Approximate values: calculated results with some random noise added.

Q: What is the approximate PBE0 binding energy (positive if they attract) (Lu_Hf(-1) + N_O(+5) → Lu_Hf–N_O(+4)) for N at the O position complexed with Lu at the Hf position in baddeleyite-type HfO2 (remark: the host may rearrange around Lu_Hf–N_O(+4); N_O(+5) may not be converged)? A: about 1.71 eV.
In the approximate DFT (r2SCAN) description of C migration by the vacancy mechanism in HfO2 (Pca21, polar orthorhombic, on O's site, paired with a vacancy of O, charge -2), the upper bound on the migration barrier (in all three dimensions) is 3.36 eV.
Estimated metastable transition level below conduction band (+2/+1) for the Li interstitial complexed with C at the O position in α-quartz SiO2 (P3221) (remark: C_O–Li_i(+1) is lower with its parts further apart) (approximate hybrid DFT (HSE06)): 7.15 eV.
Going by approximate hybrid DFT (HSE06), the binding energy (positive if they attract) (between neutral defects) for Y at the Zr position complexed with N at the O position in ZrHfO4 (Pc, an ordered alloy) should be about 1.34 eV.
Approximate r2SCAN (VASP, relaxed) puts the shift of the electron barrier for Ga for Ge in the film (site 11, with 5 Ti, 2 Ge and 1 Si as neighbours) at a contact of amorphous Ti0.50(Si,Ge)0.50 on Si0.5Ge0.5, sample 11 at 0.1 eV.
Approximate DFT (r2SCAN) predicts the partition energy (inside AlAs less inside GaAs) for a substitutional Mn impurity (Al or Ga site) at the AlAs/GaAs(001) interface (1.56×10¹⁴ per cm²) to be about 0.14 eV.
The value we adopt for the approximate hybrid DFT (HSE06) transition level below conduction band (-1/-2) of the Ca vacancy complexed with Na at the Ca position in cubic CaF2 (remark: the host may rearrange around Na_Ca–v_Ca(-1)) is about 7.19 eV.
We consider a Si/Si0.625Ge0.375 heterostructure, (001) orientation, at the in-plane lattice constant of Si, for which the approximate HSE06+SOC electron barrier from the first layer into the second is 0.1 eV.
The table lists the approximate r2SCAN (Ansatz, on a learned potential's structure, mesh ang: 32) segregation energy per defect for a Σ3(112) grain boundary in W with F at interstitial site 1, P at interstitial site 3 and substitutional S at the compressed site, in a 3-fold supercell as about -0.5 eV.
The approximate hybrid DFT (HSE06) metastable transition level below conduction band (+5/+4) for the O vacancy complexed with C at the O position in monoclinic ZrO2 (P21/c) is about 3.01 eV.
At the approximate HSE06 (Ansatz, unrelaxed, spin orbit: False) level, the segregation energy from the bulk for Sb in a void on the film side of the a-Ti0.50Si0.50/Si interface (sample 23, site 1, coordinated by 4 Ti and 5 Si) is -0.15 eV.
Question: For the amorphous Ho0.7Al0.3O1.5/GaN heterojunction (remark: a learned potential made the glass; this method failed a lab check: barrier for electrons; 4f levels left out), what is the electron barrier in approximate r2SCAN with hybrid band edges? Answer: 1.74 eV.
The approximate DFT (r2SCAN) data give the vacancy formation energy for Sn migration by the vacancy mechanism in Pt (Fm-3m, fcc, on Pt's site, paired with a vacancy of Pt) as about 0.8 eV.
The approximate r2SCAN+rVV10 with HSE06 band edges functional places the valence offset (film less substrate) for the tetragonal PrOBr (001)/monoclinic BiS2 (10-1) heterojunction (remark: 4f levels left out) at about -1.64 eV.
